| Crystal | Space group | System | Theory | Remark | Result |
|---|---|---|---|---|---|
| BiSc3Sn | Cmcm | - | ML-r2SCAN+rVV10 | - | energy of formation -0.7 eV per atom |
| La2Si2O7 (001)/Y3TaO7 (100) heterojunction, fit 2 | - | - | ML-r2SCAN+rVV10 with HSE06 band edges | - | valence offset (film less substrate) -0.8 eV |
| Gd4OSb2 | I4/mmm | - | ML-r2SCAN+rVV10 | - | energy of formation -1.7 eV per atom |
| Cs2BeO2 | P21/c | - | ML-DFT (r2SCAN) | - | static permittivity 9 |
| melt-quenched amorphous 70.9In2O3·15.4SnO2·13.7ZrO2 | - | - | ML-r2SCAN+rVV10 | a learned potential made the glass | density 6.7 g/cm³ |
| Cl2LiS2Se4 | P-1 | - | ML-r2SCAN+rVV10 | - | hole mass 1.8 m_e |
| Mo2O5Si | P21/c | (100) facet | ML-DFT (r2SCAN) | - | surface energy 1.2 J/m² |
| β-Al0.75Ga1.25O3/β-Al1.5Ga0.5O3 on β-Ga2O3(010) | - | - | an ML model of a dielectric-dependent hybrid + SOC | this method failed a lab check | electron barrier from the first layer into the second 0.7 eV |
| CaRb2S4Th | P2/m | - | ML-r2SCAN+rVV10 | - | bulk modulus 42 GPa |
| hexagonal MoTe2 (0001)/SrAl4O7 (110) heterojunction | - | - | ML-r2SCAN+rVV10 with HSE06 band edges | - | valence offset (film less substrate) 1.5 eV |
| ordered Ba1.5Sr0.5MgGe2O7 | Cm | - | ML-DFT (r2SCAN) | - | mean electron mass 0.4 electron masses |
| K2RaThZnSiO7 | P-1 | - | ML-DFT (r2SCAN) | - | mean electron mass 0.5 electron masses |
| melt-quenched amorphous 72.6HfO2·24.2Ta2O5·3.2Bi2O3 | - | - | ML-r2SCAN+rVV10 | a learned potential made the glass | Young's modulus 122 GPa |
| amorphous Si81Al14Ta5 oxide | - | - | an ML model of a learned potential | - | density 2.5 g/cm³ |
| As2Rb2Zr | P-4m2 | (115) facet | ML-r2SCAN+rVV10 | - | surface energy 0.5 J/m² |
| La2P4PdRh3 | P-4m2 | - | ML-DFT (r2SCAN) | - | estimated band gap 0.0 eV |
| tetragonal MoO2 (101)/BaGeO3 (001) contact | - | - | ML-r2SCAN+rVV10 with HSE06 band edges | this method failed a lab check | electron barrier 0.5 eV |
| SiO2 | C2/m | (010) surface, from the bulk band edges | ML-hybrid DFT (HSE06) | - | ionization potential 10.1 eV |
| Pd2Si (0001)/hexagonal ZnS (0001)A [4H polytype] contact | - | - | ML-r2SCAN+rVV10 with HSE06 band edges | this method failed a lab check | electron barrier 1.8 eV |
| CrO8S2Tl | C2/m | - | ML-r2SCAN+U | - | mean electron mass 7 electron masses |
| Pnnm Pd2B(110) on I-42m NiSi3P4(102) | - | - | ML-r2SCAN+rVV10 | this method failed a lab check | work of separation 2.0 J/m² |
| BiPt5Si | P4/mmm | (102) facet | ML-DFT (r2SCAN) | - | work function 4.8 eV |
| melt-quenched amorphous Sn29Si9Se57S5 | - | - | ML-DFT (r2SCAN) | a learned potential made the glass | static dielectric constant 20 |
| Pd4Se3O11 | I4/mmm | - | ML-DD-RSH-CAM | - | estimated band gap 3.4 eV |